crystal & symmetry & case & theory & remark & result \\
\hline
Ba2VNi2Pd5PtAu20 & P2_1/m, no. 11 & - & ML-r²SCAN & - & optical reflectivity R at 633 nm 58.2 % \\
Sr2Pm2Sb2Te3Se2 & C2/c, no. 15 & - & ML-r²SCAN & - & V/N 32.9 Å³ per atom \\
Mg3Ni4As4 & Immm, no. 71 & - & ML-r²SCAN & - & spin-orbit-corrected formation energy per atom -0.43 eV per atom \\
Pd4Pu & Cc & - & ML-r²SCAN & - & mean imaginary dielectric constant ε₂ due to interband transitions at wavelengths of 800 to 2500 nm 38.4 \\
Fm-3m Rh(100) on I-42m Cu2ZnGeS4(001) & - & - & ML-r2SCAN+rVV10 & - & shortest interatomic distance across the interface 2.35 Å \\
Sc3OF8 & Cc, no. 9 & - & ML-r2SCAN+U shifted to the HSE06 gap & - & birefringence Δn at 589 nm 0.085 \\
CaMgB14 & Imma & Si on B's site, in the growth that favours it most & ML-r2SCAN with HSE06 band edges & further charges may be stable & formation energy (charge +1, Fermi level at VBM) 1.26 eV \\
Ca5LaSi6 & Immm, no. 71 & - & ML-r²SCAN & - & mean imaginary dielectric constant ε₂ due to interband transitions at wavelengths of 800 to 2500 nm 18.3 \\
ZnMgTe (Zn content 43.75%)/HgZnTe (Hg content 43.75%) on CdTe(110) & - & - & ML-HSE06 + spin-orbit coupling & - & estimated band gap of Hg0.4375Zn0.5625Te 0.503 eV \\
LaCo4P12 & I41/acd & neutral P vacancy, P-rich & ML-r²SCAN & - & E_f (unrelaxed) 1.52 eV \\
Pt6ZnIr & P4/mmm, no. 123 & - & ML-r²SCAN & - & bulk modulus −V(∂P/∂V) 260 GPa \\
Na3DyBr6 & P2_1/c, no. 14 & - & ML-DD-r2SCANH with spin-orbit coupling & 4f levels left out & DD-r2SCANH minimum direct gap minus fundamental gap 0.021 eV \\
Ba21Cu6Al25Ge2 & Cmmm, no. 65 & - & ML-r²SCAN & - & magnitude of the spin polarisation of the Fermi-level density of states 5.9 % \\
VMg4 & I4/m, no. 87 & - & ML-r²SCAN & - & relative change in magnetic moment per unit volumetric strain, (dM/M)/(dV/V) 0.77 \\
BaLaAuSeS2 & Cmcm & F on Se's site, in the growth that favours it most & ML-r2SCAN+rVV10 with HSE06 band edges & further charges may be stable & formation energy (charge +1, Fermi level at VBM) 0.78 eV \\
La14Sn8Te2S35 & P-4, no. 81 & - & ML-r²SCAN & - & bulk modulus −V(∂P/∂V) 56 GPa \\
TiV3Sb2 & P-6m2, no. 187 & - & ML-r²SCAN & - & Poisson's ratio (μ) 0.300 \\
glassy Al21Ga16Se19Te44 & - & - & ML-r2SCAN+rVV10 & a learned potential made the glass & ⟨CN⟩ 3.2 \\
BaLu2ZnO5 & Pnma & - & ML-r²SCAN & - & refractive index n 2.06 \\
AgHoO2 & R-3m, no. 166 & - & ML-r²SCAN & - & effective mass of holes in the a–b plane 1.18 m_0 \\
AgReO4 & I4_1cd, no. 110 & - & ML-r²SCAN & - & hole effective mass along the c axis 8.6 m_0 \\
Ta2CoNiRhO10 & P-1 & - & ML-r²SCAN & - & n_max − n_min 0.429 \\
Rh3Sb2As & Cmc2_1, no. 36 & - & ML-r²SCAN & - & largest principal value of ωp 2.90 eV \\
Y2ZnPd & P4/mmm, no. 123 & - & ML-r²SCAN & - & C_abs/V of a small sphere in water (700–1350 nm) 7.15 μm²/μm³ \\
Ba2Y2O5 & P4/mmm, no. 123 & at 300 K & ML-r²SCAN & - & lattice thermal conductivity along the c axis 1.67 W/(m K) \\
Cu2ZnSiSb2S2 & Fmm2 & - & ML-r²SCAN & - & largest squared electromechanical coupling factor for thickness-shear vibration 0.6 % \\
Rh4GeV3O16 & Pmm2, no. 25 & - & ML-r²SCAN & - & Fermi-level density of states 0.187 per eV per atom \\
Cd3SeS2 & Immm, no. 71 & at 300 K & ML-r²SCAN & - & median group velocity vg of the heat carriers 2.23 km/s \\
CaCd2HgS4 & R-3, no. 148 & - & ML-r2SCAN+rVV10 & - & phonon free energy at 1000 K -433 meV per atom \\
Na3Sc3TiS8 & R-3m & - & ML-r²SCAN & - & mean sound speed 3.85 km/s \\
CrNi5Ga4 & P4/mmm, no. 123 & - & ML-r²SCAN & - & real part of the dielectric constant at a wavelength of 633 nm -1.0 \\
Ca2Ge2Bi & C2/c & - & ML-r²SCAN & - & estimated band gap including spin-orbit coupling 0.00 eV \\